ML-DFT-HSE06 gives SrRh2Si2 [Fddd] a predicted bandgap energy of 0.00 eV. ML-DFT-r2SCAN gives amorphous SiTiOxNy (Si:Ti = 53:47, O:N = 62:38) (remark: a learned potential made the glass) a predicted E_gap (incl. tail states) of 1.92 eV. ML-DFT-r2SCAN predicts that Sr6In2CoNiO12 [Pm] has an effective mass of holes of 2.37 m_e. ML-DFT-r2SCAN predicts that Ta5Mn4Rh [P4/mmm] has an E_f of -0.16 eV/atom. ML-r2SCAN+U predicts that LiMg3Ti7PO16 [P1] has a bulk modulus of 144 GPa. ML-r2SCAN+rVV10 gives amorphous Ti0.62La0.38O1.81 (remark: a learned potential made the glass) a Young's modulus of 101 GPa. ML-DFT-r2SCAN gives cesium scandium zirconium nitride (CsSc3Zr2N6) [P-3m1] (remark: without LO-TO splitting) a highest-frequency Γ mode without LO–TO splitting of 669 cm^-1. ML-DFT-r2SCAN predicts that amorphous ZnTeOxNy (Zn:Te = 92:8, O:N = 38:62) (remark: a learned potential made the glass) has a low-frequency dielectric constant of 14.8. ML-r2SCAN with HSE06 band edges gives the MnSi/CdZnTe2 (001) metal-semiconductor junction (remark: this method failed a lab check) a Schottky barrier height for electrons of 0.77 eV. ML-DFT-r2SCAN predicts that AlFe3Hg3P6Pd20 [P-1] (remark: without LO-TO splitting) has a highest-frequency Γ mode without LO–TO splitting of 380 cm^-1. ML-DFT-r2SCAN gives Li50Te2Se20S3 [P21/m] a static εr of 10.0. ML-r2SCAN with HSE06 band edges predicts that Cu on Mg's site in MgSe2O5 [Pbcn] (remark: further charges may be stable) has a (+/0) level relative to the valence band maximum of 0.45 eV.